Estimated by a model fitted to DFT

## ZrRu(100) grown on CoSn₂(110)
ML-estimated r²SCAN+rVV10 results
interface separation energy: 3.52 J/m²

## Pd(111) grown on CdP₂(100)
ML-estimated r²SCAN+rVV10 results
remark: this method failed a lab check: work of separation
interface separation energy: 2.15 J/m²

## Dy(0001) grown on KO(110)
ML-estimated r²SCAN+rVV10 results
remark: this method failed a lab check: work of separation
interface separation energy: 2.31 J/m²

## P6222 TaGe2(10-10) on Cmcm ZrTe5(010)
ML-estimated r²SCAN+rVV10 results
interface separation energy: 1.13 J/m²

## La(001)/Mo₂N(001)
ML-estimated r²SCAN+rVV10 results
remark: this method has passed no lab check, and failed one on pairs that react
work of interfacial separation per unit area: 2.53 J/m²

## AlB₂(0001) grown on ZrGe₂(010)
ML-estimated r²SCAN+rVV10 results
interface separation energy: 3.27 J/m²

## Na₂Se(111) grown on KO(111)
ML-estimated r²SCAN+rVV10 results
interface separation energy: 0.65 J/m²

## Ta₅Si₃(110) grown on TeO₂(110)
ML-estimated r²SCAN+rVV10 results
remark: this method failed a lab check: work of separation
interface separation energy: 3.57 J/m²